Estimates, from a fitted model

For each compound: ML-estimated transverse sound velocity v_T [km s⁻¹]; ML-estimated modulus of compression [GPa]; ML-estimated Debye characteristic temperature [kelvin]; ML-estimated formation enthalpy [eV/atom]; ML-estimated Young's modulus [GPa]
Er2Ir2S7: 2.5 110 284 -1.30 130
Eu0.75Ho0.25: 1.3 14 124 -0.07 23
Ba0.42Ni4Sb5Sn7: 2.4 80 269 -0.27 110
TiP4O12: 3.8 33 486 -2.52 80
Ag2AlGaTe4: 1.7 43 184 -0.38 47
Cu0.56Ag0.44InTe2: 1.7 38 177 -0.31 46
CdAl3SiN5: 5.0 200 719 -1.28 280
KSrSb: 2.0 25 201 -0.90 37
F2: 1.4 4.0 157 -0.22 9
Ti2AlC0.1N0.9: 5.3 170 734 -1.17 280
Rh2MnGe0.37Sb0.63: 2.5 180 297 -0.50 170
RuErSe: 2.2 120 241 -1.05 120
EuFe2As1.75P0.25: 2.3 48 255 -0.70 100
ZrInTe3 (space group No. 148): 1.7 28 165 -0.75 39
K8Zn12.59Cu5.41Sb28: 1.9 36 198 -0.24 47
Ti2InC0.4N0.6: 3.8 160 490 -1.00 230
SrBr0.04Cl1.96: 2.2 35 242 -2.88 38
RbNaTe: 1.6 17 165 -1.16 23
V5GeB2: 5.0 220 676 -0.65 370
Ni3Al2H6O9: 4.2 110 660 -1.76 170
Fe2CS (space group No. 194): 3.4 140 435 -0.18 180
Mg2Si0.44Sn0.55Bi0.006Sb0.004: 3.6 47 417 -0.25 90
K2Co3V2O8(OH)2: 2.8 58 388 -1.85 75
Er3Si2: 2.8 80 307 -0.84 140
Ti0.1V1.9C: 4.5 230 620 -0.54 290
Mg5Tm6GeSe16: 2.2 57 241 -1.69 67
PtSnY: 2.3 120 264 -1.11 140
Hg4ZnSe5 (space group No. 82): 1.5 54 163 -0.33 45
CuSiS3 (space group No. 61): 2.5 39 291 -0.61 50
Al2GeO4: 3.7 80 518 -2.82 130
Ti1.96Lu0.04CS: 5.1 190 742 -1.36 300
Gd0.1Ho1.9O3 (space group No. 206): 2.9 150 388 -3.91 180